Estimates for ideal, clean interfaces

According to ML-estimated r²SCAN+rVV10, a GaF3(10-14)/BaAgSb(10-10) stack has a work of interfacial separation of 0.89 J/m^2. According to ML-estimated r²SCAN+rVV10, a TiN(100)/Ar(100) stack (remark: this method failed a lab check: work of separation) has a work of interfacial separation of 0.16 J/m^2. At the ML-estimated r²SCAN+rVV10 level, a Pt(111)/Co2MnSi(110) stack shows a work of interfacial separation of 4.61 J/m^2. According to ML-estimated r²SCAN+rVV10, Fm-3m Au(100) on I4/mmm WSi2(101) has a work of interfacial separation of 2.81 J/m^2. According to ML-estimated r²SCAN+rVV10, I4/mcm Zr2Si(001) on I4/mmm Ca4Bi2O(001) (remark: this method failed a lab check: work of separation) has a work of interfacial separation of 1.51 J/m^2. At the ML-estimated r²SCAN+rVV10 level, a Na(110)/NiF2(100) stack (remark: this method failed a lab check: work of separation) shows a work of interfacial separation of 0.64 J/m^2. According to ML-estimated r²SCAN+rVV10, a Mo3B2(100)/Nb3Si2(111) stack has a work of interfacial separation of 4.49 J/m^2. According to ML-estimated r²SCAN+rVV10, a B(01-12)/t-ZrO2(001) stack has a work of interfacial separation of 3.02 J/m^2.